Estimates from a network trained on simulations for known or invented materials (not first-principles results):

[ML-HSE06] cubic CdBi₂Se₄ (space group Fd3̄m): predicted energy band gap = 1.17 eV
[ML-HSE06] monoclinic Re₃Na₂S₆ (space group C2/c): predicted energy band gap = 2.23 eV
[ML-HSE06] LiAgMgSiS4 (space group Pc): predicted energy band gap = 3.98 eV
[ML-HSE06] monoclinic ZrFe₂O₅ (space group C2/c): predicted energy band gap = 3.56 eV
[ML-HSE06] monoclinic Ag₃O₂F₂ (space group C2/m): predicted energy band gap = 0.20 eV
[ML-DD-RSH-CAM with spin-orbit coupling] Cs2SeS (space group P31m): predicted energy band gap = 3.95 eV
[ML-HSE06] CaVSi4O11 (space group Pna21): predicted energy band gap = 3.93 eV
[ML-HSE06] tetragonal Hg₄CdS₅ (space group I4̄m2): predicted energy band gap = 0.58 eV
[ML-HSE06] hexagonal IrAl₃Sc₂Ba₆Se₁₅ (space group P6̄m2): predicted energy band gap = 2.25 eV
[ML-HSE06] BeCrS4 (space group P2/m): predicted energy band gap = 0.00 eV
[ML-G0W0 with spin-orbit coupling] K2Pb2Ge2O7 (space group P-3): predicted energy band gap = 4.89 eV
[ML-HSE06] tetragonal In₂Pd₂RhBa (space group P4mm): predicted energy band gap = 0.00 eV
[ML-HSE06] monoclinic InFrP₂S₇ (space group C2): predicted energy band gap = 3.21 eV
[ML-GW (G0W0 from r2SCAN)] triclinic CsCuS₂O₈ (space group P1̄): predicted energy band gap = 2.57 eV
[ML-HSE06] rhombohedral C₂₃H₁₆ (space group R3): predicted energy band gap = 3.80 eV
[ML-HSE06] monoclinic BeTb₂O₄ (space group P2₁/c) (remark: 4f levels left out): predicted energy band gap = 6.18 eV
[ML-HSE06] monoclinic Hg₂Na₂Fr₂SeS₃ (space group C2/c): predicted energy band gap = 2.67 eV
[ML-HSE06] orthorhombic Sn₁₆MnCu₁₂Ca₃O₄₈ (space group Fmm2): predicted energy band gap = 2.16 eV
[ML-HSE06] triclinic C₁₆H₁₂BrNO₃ (space group P1̄): predicted energy band gap = 3.30 eV
[ML-GW (G0W0 from HSE06)] tetragonal Ga₃Al₅Sb₄As₄ (space group I4̄2d): predicted energy band gap = 1.89 eV
[ML-HSE06] monoclinic InAgSr₂P₂H₂ (space group P2₁/m): predicted energy band gap = 1.59 eV
[ML-HSE06] orthorhombic BaSiSe₃ (space group Pnma): predicted energy band gap = 2.53 eV
[ML-PBE0] Te2F2 (space group C2): predicted energy band gap = 1.91 eV
[ML-HSE06] orthorhombic MnKAsO₄ (space group Pnma): predicted energy band gap = 3.75 eV